As2MgPSi2 in P321, trigonal, (10-11) facet
functional: ML-RPBE
adsorption energy of H by RPBE: -0.48 eV